tetragonal YSnLa6 (space group P4/mmm) / ML-r2SCAN / rms Fermi velocity 3.02 ×10⁵ m/s
monoclinic HfNi5N4 (space group C2/m) / ML-r2SCAN / plasmonic quality −ε1/ε2 at 633 nm 0.08